# Properties predicted by machine learning for materials that may not exist (not simulated directly)

We ran ML-HSE on a (10-10) slab of Au4Co3Fr2F22 (P61, No. 169) (from the bulk band edges) and found that its ionisation energy is 9.42 eV.